V7SnSr16O32 (space group P-1, triclinic); ML-r2SCAN+U; effective mass of holes: 8 m_0
Lu2Eu2Cs3Cl13 (space group Pbcn, orthorhombic); ML-r2SCAN+rVV10 and PBEsol+U; total (electronic + ionic) dielectric constant: 8
amorphous Hf43Al35Ta22 oxide; ML-r2SCAN+rVV10 (remark: a learned potential made the glass); Young's modulus: 138 GPa
Y6Sb3As2Se (space group C2/m, monoclinic); ML-r2SCAN+rVV10; estimated Eg: 0.0 eV
junction between Ga0.375In0.625As and Al0.1875In0.8125P, coherently strained to (001)-oriented GaSb; ML-HSE06+SOC (remark: this method failed a lab check); Ec(In0.8125Al0.1875P) - Ec(In0.625Ga0.375As): 0.7 eV
TiSe on InAlAs2(001); ML-r2SCAN; interfacial energy σ: 0.6 J/m^2
Sc6ZnCo6Cu3Ni2Pt2 (space group P4/mbm); ML-r2SCAN; ħω_p: 2.8 eV
junction between LaGaO3 and LaSc0.75Al0.25O3, coherently strained to (001)-oriented Ba0.5Pb0.5Hf0.25Sn0.75O3; an ML model of a dielectric-dependent hybrid+SOC (remark: this method failed a lab check); Ec(LaAl0.25Sc0.75O3) - Ec(LaGaO3): 0.9 eV
NiTa2Y6B3 (space group Pnma, orthorhombic); ML-r2SCAN; E_f: -0.2 eV atom⁻¹
amorphous Fe59La38Si3; ML-r2SCAN (remark: a learned potential made the glass); mass density: 6.7 g/cc
(201) VAgLi2S4 surface (space group Cm, monoclinic); ML-r2SCAN; E_vac − E_VBM: 5.5 eV
(11-23) UCs6O6 surface (space group R-3, rhombohedral), from the bulk band edges; ML-r2SCAN; E_vac − E_VBM: 2.3 eV
Ni2SbN3 (space group Cmc21, orthorhombic), neutral Ni-site vacancy (V_{Ni}), Ni-rich; ML-r2SCAN; formation energy E_f: 1.7 eV
Au6Ge7Si3P12 (space group Cmm2, orthorhombic); ML-r2SCAN+rVV10; bulk modulus: 89 GPa
omega-phase Ti, dilute Mn solute; ML-r2SCAN; enthalpy of solution from the pure element: 0.2 eV
amorphous S30Al28Se42; ML-r2SCAN (remark: a learned potential made the glass); static k value: 8